Output of a DFT surrogate (not first-principles results).

ML-HSE06 run on tetragonal Bi2O3 [#114], Cl(O) (remark: further charges may be stable) finished: transition level above valence band (+1/0) = 2.6 eV
ML-HSE06 run on orthorhombic ordered Mg0.25Zn0.75O [#31], Al(Mg) (remark: further charges may be stable) finished: transition level above valence band (+1/0) = 3.2 eV